1. Ag<sub>2</sub>BiIn<sub>3</sub>Rh<sub>3</sub>Y<sub>3</sub> (P4/mmm): ML-DFT (r2SCAN) net magnetic moment 0.000 μB/atom